Output of a DFT surrogate (not calculations)

1. CaMg3Ag4 in P4/mmm, No. 123: ML-r2SCAN 66 component of the elastic stiffness tensor in Voigt notation 29 GPa
2. FrAgPS3 in C2/m, No. 12: ML-r2SCAN+rVV10 66 component of the elastic stiffness tensor in Voigt notation 8 GPa
3. LaAuGaN in P4/nmm, No. 129: ML-r2SCAN 66 component of the elastic stiffness tensor in Voigt notation 50 GPa
4. CsCdNO4 in Cmcm: ML-r2SCAN 66 component of the elastic stiffness tensor in Voigt notation 13 GPa
5. EuCuGa3 in I4mm: ML-r2SCAN 66 component of the elastic stiffness tensor in Voigt notation 40 GPa
6. Na2InAlSn4 in P1, No. 1: ML-r2SCAN 66 component of the elastic stiffness tensor in Voigt notation 22 GPa
7. TmPdSi3 in I4mm, No. 107: ML-r2SCAN 66 component of the elastic stiffness tensor in Voigt notation 49 GPa
8. Li8Y3Sn16Pd12Rh in C222_1, No. 20: ML-r2SCAN 66 component of the elastic stiffness tensor in Voigt notation 43 GPa
9. BiSbSe3 in P21/m: ML-r2SCAN+rVV10 66 component of the elastic stiffness tensor in Voigt notation 20 GPa
10. CaTi2Ir3 in P4/mmm: ML-r2SCAN 66 component of the elastic stiffness tensor in Voigt notation 77 GPa
11. BaEu2F8 in C2, No. 5: ML-r2SCAN+U and HSE06 66 component of the elastic stiffness tensor in Voigt notation 32 GPa
12. Fe4GaGe in I422, No. 97: ML-r2SCAN 66 component of the elastic stiffness tensor in Voigt notation 84 GPa
13. BiMnRuO6 in P42nm: ML-r2SCAN+U 66 component of the elastic stiffness tensor in Voigt notation 150 GPa
14. Sr8Ag in I4/mmm, No. 139: ML-r2SCAN 66 component of the elastic stiffness tensor in Voigt notation 6 GPa
15. BrI2 in I4/mmm, No. 139: ML-r2SCAN+rVV10 66 component of the elastic stiffness tensor in Voigt notation 8 GPa
16. Y2NbCoSi2 in P-4m2, No. 115: ML-r2SCAN 66 component of the elastic stiffness tensor in Voigt notation 94 GPa